Rough figures, taken from calculations and perturbed at random.

Note that the approximate r2SCAN binding energy (isolated defects minus complex) for P_Si¹⁺ + N_i¹⁺ -> (P_Si–N_i)²⁺ for P on Si's site next to interstitial N in 4H-SiC (P63mc) (remark: N_i can rearrange into a lower defect) is about -0.12 eV.
The approximate HSE06 value of the metastable E_CBM - E(5+/4+) for a nearest-neighbor N_O–F_O pair in anatase titanium(IV) oxide (I41/amd, #141) is about 1.20 eV.
Evaluating the segregation energy ΔE_seg vs. bulk for tin replacing silicon at site 1 (surrounded by 1 Ge and 3 Si) in atomic layer 3 of sample 13 of an amorphous Ti0.50(Si,Ge)0.50 contact on Si0.5Ge0.5 with approximate r²SCAN (Ansatz, on VASP's structure, force limit: 0.01, spin orbit: False) gives about 0.23 eV.
Our approximate HSE06 estimate of the binding energy (isolated defects minus complex) for Fermi level in the middle of the gap for In on Hf's site next to Ta on Hf's site in monoclinic HfO2 (P21/c) is 0.5 eV.
According to approximate HSE06, the interface segregation energy with respect to a bulk-like site in In0.5Ga0.5P for Sc in place of Ga or In at the interface of In0.5Ga0.5P on GaAs(001) (1.56×10¹⁴ per cm²) equals 0.2 eV.
We report the approximate HSE06 binding energy (isolated defects minus complex) for Fermi level in the middle of the gap for a nearest-neighbor F_i–S_O pair in alpha-quartz silicon(IV) oxide (P3221, #154) (remark: F_i can rearrange into a lower defect) as 0.05 eV.
According to approximate HSE06, the metastable E_CBM - E(4+/3+) for a nearest-neighbor Ta_Hf–C_O pair in HfZrO4 (hafnium zirconate) (Pc, #7, ordered mixed crystal) equals about 3.50 eV.
Estimated binding energy (isolated defects minus complex) for neutral pair from neutral constituents for a nearest-neighbor H_i–Si_Ga pair in monoclinic gallium sesquioxide (approximate HSE06): -0.12 eV.
Next is C in place of Ge or Si at the interface of Si0.5Ge0.5 on Si(001) (1.69×10¹⁴ per cm²) (remark: the alloy is an ordered stand-in), where approximate HSE06 puts the relative energy (Si site in the 2nd Si atomic layer vs. main interface site) at about 0.03 eV.
The EF − Ev at the interface obtained with approximate r²SCAN+rVV10 with HSE06 band edges for P63/mmc La(0001) on Pnnm RuSb2(110) (remark: this method failed a lab check: a barrier's change between two metals on one substrate) is 0.73 eV.
Approximate HSE06+SOC | a Cd0.5Hg0.5S/Mg0.5Cd0.5S heterostructure on a (001) Zn0.375Mg0.625Se substrate | valence-band offset (Hg0.5Cd0.5S minus Cd0.5Mg0.5S) | about 0.73 eV
For the 2D heterostructure PtSTe/ZrSeS (remark: unreliable, as it has next to no gap), the conduction-band offset (PtSTe minus ZrSeS) at the approximate r²SCAN+rVV10 with HSE06 band edges level of theory is 1.06 eV.
For the highest saddle-point energy for solute jumps for migration of the Cl_S–V_S pair in bulk 2H-moly disulfide (P63/mmc, #194, q=+1) (remark: In r2SCAN, at the highest saddle, a mostly empty level lies below the host's valence edge, so the defect may not quite hold this charge there), the approximate HSE06 value is about 3.49 eV.
